1. SbCr4N5 (C2/m), (201) surface: ML-DFT-r2SCAN WF 4.3 eV
2. Y5CuTe4 (I4/m): ML-r²SCAN+rVV10 predicted VBM–CBM gap 0.0 eV
3. In4HfRu(AsTe3)6 (P-1): ML-DFT-HSE06 predicted VBM–CBM gap 0.7 eV
4. Hf28Ta4CuB7C24 (P2_1/c), Hf_C + C_Hf antisite pair, charge: 0: ML-DFT-r2SCAN close anti-site pair energy 7.9 eV